Estimates from a network trained on simulations.

## rhombohedral bismuth [R-3m], Al as a dilute alloying solute
ML-r2SCAN+rVV10 results
heat of solution from its element: 0.8 eV

## A15 tungsten, Cu as a dilute alloying solute
ML-DFT (r2SCAN) results
heat of solution from its element: 1.2 eV